{"compound": "NiAl (110) [Pm3̄m] on RuGa₂ (010) [Fddd], fit 2", "method": "ML-r²SCAN+rVV10 with HSE06 band edges", "remark": "this method failed a lab check", "Schottky barrier height for electrons [eV]": 0.7}
{"compound": "quartz-type SiO₂ (0001) with a Ca (111) overlayer", "method": "ML-r²SCAN+rVV10", "remark": "this method failed a lab check", "work of separation [J/m^2]": 0.2}
{"compound": "Ca₀.₅Sr₀.₅TiO₃/Bi₀.₅Y₀.₅GaO₃ heterostructure grown on SrSnO₃(001)", "method": "an ML model of a dielectric-dependent hybrid+SOC", "remark": "this method failed a lab check", "conduction band step from Sr₀.₅Ca₀.₅TiO₃ to Y₀.₅Bi₀.₅GaO₃ [eV]": 1.2}
{"compound": "AlSb₀.₃₇₅As₀.₆₂₅/Al₀.₈₁₂₅Ga₀.₁₈₇₅As₀.₇₅Sb₀.₂₅ heterostructure grown on In₀.₇₅Al₀.₂₅P(001)", "method": "ML-HSE06+SOC", "remark": "this method failed a lab check", "valence band step from Al₀.₈₁₂₅Ga₀.₁₈₇₅As₀.₇₅Sb₀.₂₅ to AlAs₀.₆₂₅Sb₀.₃₇₅ [eV]": 0.1}
{"compound": "Ag (100)/PtS₂ monolayer junction", "method": "ML-r²SCAN+rVV10 with HSE06 band edges", "remark": "this method failed a lab check", "Schottky barrier height for electrons [eV]": 0.8}
{"compound": "Dy₂Ge₉Se₃S₁₀", "space_group": "Cc, no. 9", "method": "ML-r²SCAN+rVV10", "ΔHf [eV per atom]": -0.7}
{"compound": "MgZr₂N (101̄0)", "space_group": "P6₃/mmc, no. 194", "method": "ML-r2SCAN meta-GGA", "E_vac − EF [eV]": 3.6}
{"compound": "amorphous La65Hf28Zr7 oxide", "method": "ML-r2SCAN meta-GGA", "remark": "a learned potential made the glass", "εs": 24}
{"compound": "NpSc₃Li₄Se₈", "space_group": "R3̄m, no. 166", "system": "chlorine atom occupying a selenium lattice site (ClSe)", "method": "ML-HSE06 hybrid DFT", "remark": "further charges may be stable", "trap level Et − Ev (0/-1) [eV]": 1.6}
{"compound": "Ga₃ScSi₂", "space_group": "C2/m, no. 12", "method": "ML-r2SCAN meta-GGA", "estimated Eg [eV]": 0.0}
{"compound": "NiRbHP₂O₇", "space_group": "P1̄, no. 2", "method": "ML-HSE06 hybrid DFT", "estimated Eg [eV]": 5.8}
{"compound": "Li3AgO2", "space_group": "Ibam", "method": "ML-r²SCAN+rVV10", "modulus of rigidity [GPa]": 47}
{"compound": "ordered K₂Ba₀.₂₅Sr₀.₇₅NpO₅", "space_group": "P2₁, no. 4", "system": "at 300 K", "method": "ML-r2SCAN meta-GGA", "isotopically pure κph [W/mK]": 1.2}
{"compound": "ordered Cs₀.₅RbNa₀.₅GdNbO₅", "space_group": "P1̄, no. 2", "method": "ML-r2SCAN meta-GGA", "remark": "without LO-TO splitting", "top zone-centre optical mode [cm⁻¹]": 816}
{"compound": "Si₀.₄₄Hf₀.₂₆Nb₀.₂Y₀.₁O₂.₀₅ glass", "method": "ML-r²SCAN with HSE06's shift", "remark": "a learned potential made the glass; this method failed a lab check", "estimated Tauc gap [eV]": 4.7}
{"compound": "ZnPdSrSbAs", "space_group": "P4̄, no. 81", "method": "ML-r2SCAN meta-GGA", "ωp [eV]": 3.6}
{"compound": "β-Al1.5Ga0.5O3/β-Al0.5In0.5GaO3 on β-Al0.75Ga1.25O3(−201)", "method": "an ML model of a dielectric-dependent hybrid+SOC", "remark": "this method failed a lab check", "valence band step from β-Al₀.₅In₀.₅GaO₃ to β-Al₁.₅Ga₀.₅O₃ [eV]": -0.8}
{"compound": "AgMg2Rh", "space_group": "Pnma", "system": "(201) surface", "method": "ML-r2SCAN meta-GGA", "E_vac − EF [eV]": 4.0}
{"compound": "Aea2 Si2CN4(100) on R-3m Bi2Se3(0001)", "method": "ML-r²SCAN+rVV10", "remark": "this method failed a lab check", "work of separation [J/m^2]": 0.3}
{"compound": "TaAs₂ (100) [C2/m] on SnO₂ (110) [P4₂/mnm]", "method": "ML-r²SCAN+rVV10 with HSE06 band edges", "remark": "this method failed a lab check", "Schottky barrier height for electrons [eV]": -0.3}
{"compound": "V₂NiLa₃O₉", "space_group": "P321, no. 150", "method": "ML-r²SCAN+U", "modulus of rigidity [GPa]": 76}
{"compound": "BiB₁₅Se₁₆", "space_group": "Cm, no. 8", "method": "ML-G0W0 with spin-orbit coupling", "estimated Eg [eV]": 1.9}
{"compound": "ThS₂", "space_group": "P6₃/mmc, no. 194", "method": "ML-HSE06+D3", "high-frequency dielectric constant": 5.8}
{"compound": "Ca3Nb2O6", "space_group": "P-1", "system": "(011) surface", "method": "ML-r2SCAN meta-GGA", "ionization potential [eV]": 2.4}